compound, symmetry, method, electrical resistivity times electron mean free path (ρ·λ) for transport along the best axis [×10⁻¹⁶ Ω m²]
PdScHf₂, P4/mmm, ML-DFT (r2SCAN), 11.9
Al₂MnHf, R3̄m, ML-DFT (r2SCAN), 22.3
Al₂GaCo, P4/mmm, ML-DFT (r2SCAN), 13.6
Sr5Ca3In6Ga2W9, P6/mmm, ML-DFT (r2SCAN), 22.3